ML-DFT-r2SCAN gives the interface between CoGa and GaP(110) a γ_int of 0.95 J/m^2.

ML-DFT-r2SCAN gives the interface between Sc₃CoC₄ and InAs(110) a γ_int of -0.13 J/m^2.

ML-DFT-r2SCAN predicts that the interface between MoNi₄ and InGaP₂(001) has a γ_int of -0.05 J/m^2.

ML-DFT-r2SCAN predicts that the interface between Os and H-terminated diamond(110) has a γ_int of 2.65 J/m^2.

ML-DFT-r2SCAN predicts that the interface between TiSi and ZnSe(001) has a γ_int of 0.51 J/m^2.

ML-DFT-r2SCAN gives the interface between ZrPd₃ and O-terminated diamond(001) a γ_int of -2.27 J/m^2.

ML-DFT-r2SCAN predicts that the interface between AgZn and AlSb(110) has a γ_int of 0.68 J/m^2.

ML-DFT-r2SCAN predicts that the interface between PdGa and Ga₂AsP(001) has a γ_int of 1.07 J/m^2.

ML-DFT-r2SCAN predicts that the interface between HfSn and InGaAs₂(110) has a γ_int of 0.19 J/m^2.

ML-DFT-r2SCAN gives the interface between Ti₂In₅ and AlGaSb₂(001) a γ_int of 0.74 J/m^2.

ML-DFT-r2SCAN predicts that the interface between Nb₃Ga and InP(001) has a γ_int of -0.18 J/m^2.

ML-DFT-r2SCAN gives HfSi on CdS(0001) a γ_int of -0.28 J/m^2.

ML-DFT-r2SCAN gives the interface between FeAl and 3C-SiC(001) a γ_int of 2.05 J/m^2.

ML-DFT-r2SCAN predicts that the interface between Nb₃Au and Ge(111) has a γ_int of 0.44 J/m^2.

ML-DFT-r2SCAN gives the interface between RhGa and AlGaAs₂(110) a γ_int of 0.94 J/m^2.

ML-DFT-r2SCAN predicts that LaSn3 on O-terminated diamond(001) has a γ_int of -3.61 J/m^2.

ML-DFT-r2SCAN gives the interface between ScNiSi and BP(001) a γ_int of 1.00 J/m^2.

ML-DFT-r2SCAN gives MnSi on InGaAs2(001) a γ_int of 2.12 J/m^2.

ML-DFT-r2SCAN gives the interface between ScB₂ and Si(001), with interfacial W a γ_int of 1.31 J/m^2.

ML-DFT-r2SCAN gives the interface between Ni₅Ga₃ and Si(001), with interfacial Li a γ_int of 0.25 J/m^2.

ML-DFT-r2SCAN predicts that the interface between Pt₃Si and c-BN(110) has a γ_int of 3.53 J/m^2.

ML-DFT-r2SCAN gives the interface between ZrN and ZnO(0001̄) a γ_int of -2.07 J/m^2.

ML-DFT-r2SCAN predicts that the interface between TiNi₂Ga and diamond(001) has a γ_int of 3.76 J/m^2.

ML-DFT-r2SCAN gives the interface between Ti₂Ga and O-terminated diamond(001) a γ_int of -5.18 J/m^2.